Surrogate-model predictions

At the ML-estimated r2SCAN+rVV10 level, a rhombohedral MgTiO3(10-14)/tetragonal NiSi3P4(102) stack shows a work of separation of 0.97 J/m².

According to ML-estimated r2SCAN+rVV10, a hexagonal Ti(0001)/cubic PbS(110) stack (remark: this method failed a lab check: work of separation) has a work of separation of 2.66 J/m².

According to ML-estimated r2SCAN+rVV10, a tetragonal NbP(001)/cubic Nb3Sn(100) stack has a work of separation of 4.32 J/m².

At the ML-estimated r2SCAN+rVV10 level, a cubic SrS(100)/cubic BaSnO3(110) stack shows a work of separation of 0.75 J/m².

At the ML-estimated r2SCAN+rVV10 level, a tetragonal Ta2B(001)/cubic ScNi2(111) stack shows a work of separation of 4.77 J/m².

At the ML-estimated r2SCAN+rVV10 level, a monoclinic Ni3Sn4(001)/rhombohedral Pt3Te4(0001) stack shows a work of separation of 1 J/m².

At the ML-estimated r2SCAN+rVV10 level, an orthorhombic Ag3Sn(100)/tetragonal TaAs(101) stack shows a work of separation of 1.86 J/m².

At the ML-estimated r2SCAN+rVV10 level, a cubic CoAl(110)/cubic Mo(100) stack shows a work of separation of 4.35 J/m².

At the ML-estimated r2SCAN+rVV10 level, Ag(001) on C-ended Ti3AlC(111) (antiperovskite structure) (remark: this method has passed no lab check, and failed one on pairs that react) shows a work of separation of 2.39 J/m².

According to ML-estimated r2SCAN+rVV10, a hexagonal TaSi2(0001)/cubic InAs(111)A stack (remark: this method failed a lab check: work of separation) has a work of separation of 1.7 J/m².

According to ML-estimated r2SCAN+rVV10, a cubic AlP(100)/rhombohedral NaHoS2(10-14) stack has a work of separation of 1.11 J/m².

At the ML-estimated r2SCAN+rVV10 level, a TaN(10-10) (P-6m2)/tetragonal Pd4Se(100) stack shows a work of separation of 2.13 J/m².

At the ML-estimated r2SCAN+rVV10 level, a cubic Cu(100)/tetragonal K2HgO2(110) stack (remark: this method failed a lab check: work of separation) shows a work of separation of 0.89 J/m².

According to ML-estimated r2SCAN+rVV10, a hexagonal YSi2(11-20)/tetragonal Sn(110) stack has a work of separation of 1.17 J/m².

According to ML-estimated r2SCAN+rVV10, a hexagonal Pt2Si3(0001)/tetragonal HfSiO4(100) stack (remark: this method failed a lab check: work of separation) has a work of separation of 1.19 J/m².

According to ML-estimated r2SCAN+rVV10, a hexagonal TaB2(10-11)/rhombohedral Ni3C(01-12) stack has a work of separation of 3.94 J/m².

According to ML-estimated r2SCAN+rVV10, a hexagonal NdGa2(0001)/cubic HfMo2(100) stack has a work of separation of 3.75 J/m².

According to ML-estimated r2SCAN+rVV10, a cubic NdPt2(110)/orthorhombic GdAlO3(100) stack (remark: this method failed a lab check: work of separation) has a work of separation of 1.99 J/m².

According to ML-estimated r2SCAN+rVV10, the Cu3Au(111)/Ti5Si3(10−10) interface (remark: this method has passed no lab check, and failed one on pairs that react) has a work of separation of 3.23 J/m².

At the ML-estimated r2SCAN+rVV10 level, a cubic Nb(100)/orthorhombic SrSnO3(010) stack (remark: this method failed a lab check: work of separation) shows a work of separation of 3.55 J/m².

At the ML-estimated r2SCAN+rVV10 level, a cubic PtAl(110)/cubic LiCl(100) stack (remark: this method failed a lab check: work of separation) shows a work of separation of 0.45 J/m².

According to ML-estimated r2SCAN+rVV10, an orthorhombic ZrSi2(010)/cubic BaSnO3(100) stack (remark: this method failed a lab check: work of separation) has a work of separation of 2.72 J/m².

According to ML-estimated r2SCAN+rVV10, an orthorhombic Ca3GeO(110)/cubic K2PdCl6(111) stack has a work of separation of 2.23 J/m².

At the ML-estimated r2SCAN+rVV10 level, a cubic BeSe(100)/orthorhombic ScAlN2(010) [wurtzite (10-10)] stack shows a work of separation of 2.57 J/m².

At the ML-estimated r2SCAN+rVV10 level, a tetragonal FePt(100)/cubic ZrOS(110) stack (remark: this method failed a lab check: work of separation) shows a work of separation of 1.72 J/m².

According to ML-estimated r2SCAN+rVV10, a cubic NiAl(110)/orthorhombic BaPd(010) stack has a work of separation of 1.3 J/m².

At the ML-estimated r2SCAN+rVV10 level, C2/m Ta2Te3(20-1) on P212121 BaSiO3(001) (remark: this method failed a lab check: work of separation) shows a work of separation of 0.34 J/m².

At the ML-estimated r2SCAN+rVV10 level, the Zr(0001)/Li2O(110) interface (remark: this method failed a lab check: a work of adhesion's change between two substrates) shows a work of separation of 1.74 J/m².

At the ML-estimated r2SCAN+rVV10 level, a tetragonal CoGa3(111)/tetragonal Cs2HgO2(101) stack (remark: this method failed a lab check: work of separation) shows a work of separation of 1.02 J/m².

At the ML-estimated r2SCAN+rVV10 level, a cubic Co2MnSi(110)/orthorhombic YSi(001) stack shows a work of separation of 2.7 J/m².

According to ML-estimated r2SCAN+rVV10, a trigonal Ag2F(01-11)/orthorhombic Cu2SnTe3(010) stack has a work of separation of 0.83 J/m².

According to ML-estimated r2SCAN+rVV10, Cmcm LaRh(111) on I4/mmm MoSi2(001) has a work of separation of 3.01 J/m².